Machine-learning estimates for known or invented materials.

ML-r²SCAN+rVV10 run on bilayer TaRuTe4 (remark: this method failed a lab check) finished: work of separation = 0.365 J/m²
ML-r2SCAN meta-GGA run on YGa2/β-Ga2O3(100) stack finished: interface energy = -1.41 J/m²
ML-r2SCAN meta-GGA run on a-MgO-Al2O3-TiO2 (20.4 mol% TiO2 and 19.8 mol% Al2O3, balance MgO) (remark: a learned potential made the glass) finished: estimated gap with tail states = 3.42 eV
ML-r2SCAN meta-GGA run on Ni14PtCu (Amm2, No. 38) finished: plasma frequency = 5.21 eV
ML-r²SCAN+rVV10 with HSE06 band edges run on Li2CeP2(10-11)/zinc tungstate (110) heterojunction finished: valence offset (film less substrate) = 3.21 eV
ML-r2SCAN meta-GGA run on BaSr3Li3P4HO16 (P61), at 300 K finished: isotopically pure lattice thermal conductivity = 1.21 W/(m K)
ML-r²SCAN+rVV10 run on CsLiCdS2 (I-4m2, No. 119) finished: mean electron mass = 0.30 electron masses
ML-HSE06 hybrid DFT run on SrCa5O6 (C2/m, No. 12), substitutional C on the O site (C_O) (remark: further charges may be stable) finished: transition level above valence band (+1/0) = 2.15 eV
ML-r²SCAN+rVV10 run on KAcSe2 (R-3m, No. 166) finished: mean electron mass = 0.55 electron masses
ML-r²SCAN+U run on FeTiB2O6 (P21/m, No. 11) finished: estimated band gap = 1.64 eV
ML-r2SCAN meta-GGA run on Li2Ta3N5 (C2/m, No. 12), neutral N vacancy (V_N), nitrogen-rich environment finished: defect formation energy = 2.98 eV
ML-r2SCAN meta-GGA run on NbV4Mo2Pd3Ru (P1, No. 1) finished: shear modulus = 78 GPa
ML-r2SCAN meta-GGA run on hafnium oxide–largely disordered IrCd interface (remark: a learned potential made the glass) finished: unrelaxed work of separation = 1.57 J/m²
ML-r²SCAN+rVV10 run on MgCd2Te3 (Cc, No. 9) finished: static permittivity = 9.1
ML-HSE06+SOC run on In0.0625Ga0.9375P0.9375Sb0.0625/AlAs1−xPx (x = 0.375) heterostructure, (001) orientation, at the in-plane lattice constant of GaAs (remark: this method failed a lab check) finished: hole barrier from the first layer into the second = 0.52 eV
ML-r2SCAN meta-GGA run on Bi6Ti3WO18 (P1, No. 1) finished: energy of formation = -2.15 eV per atom
ML-r²SCAN+rVV10 run on Ca3Cd2As2Se2(0001) slab (R-3m, No. 166) finished: surface energy = 0.67 J/m²
ML-r2SCAN meta-GGA run on TeSO4 (Cc), (150) surface, from the bulk band edges finished: ionization potential = 7.08 eV
ML-r2SCAN meta-GGA run on CoTcBe4 (F-43m, No. 216) finished: energy of formation = -0.22 eV per atom
ML-r2SCAN meta-GGA run on Zr4GeSi7 (P-1) finished: energy of formation = -0.63 eV per atom
ML-r2SCAN meta-GGA run on NaHg6Zn (I-42m, No. 121) finished: estimated band gap = 0.00 eV
ML-r²SCAN+rVV10 run on Pt3Se2 (P21/c, No. 14) finished: bulk modulus = 151 GPa
ML-HSE06 hybrid DFT run on ScMo(AsO4)3 (R-3, No. 148) finished: estimated band gap = 3.58 eV
ML-r²SCAN+rVV10 run on a-S38Te33Sb29 (remark: a learned potential made the glass) finished: density = 4.84 g/cm³